Source of all values: a machine-learned model estimating the named method's output, not calculations or measurements. Some random noise has been added.

In this work, the E_bind (positive if bound) for neutral defects for a defect pair of vanadium at an interstitial site and Na at an interstitial site in diamond cubic silicon (Fd-3m, cubic) at the estimated HSE level is about 1.1 eV.
At the estimated HSE level, the binding energy of the complex (positive = bound) for neutral defects for the manganese–chromium complex (Mn_i–Cr_i) in zinc blende SiGe (F-43m, atomically ordered alloy) is 1.3 eV.
Density functional theory with estimated HSE puts the binding energy (positive if they attract) (between neutral defects) for the Be_Si–Sc_Si center in Si at 1.8 eV.
In the estimated HSE description of Cr on Si's site next to vanadium on Si's site in zinc-blende SiGe (F-43m, an ordered alloy), the binding energy E_b (positive means attraction) for neutral pair from neutral constituents is about 1.2 eV.
The estimated HSE prediction for the pairing energy for neutral defects (energy released on pairing) of the La_Ge–O_i pair in zinc-blende SiGe (ordered alloy structure) is 1.61 eV.
Based on estimated HSE, the interstitial-to-cluster binding energy for interstitial Mn trapped by a vacancy decorated with four Ga on adjacent substitutional sites in Si (remark: all defects neutral) is estimated at 1.68 eV.
In this work, the cluster binding energy (isolated neutral vacancy and dopants minus the neutral cluster) for the dopant-decorated vacancy In2GeV in Si at the estimated HSE level is 4.2 eV.
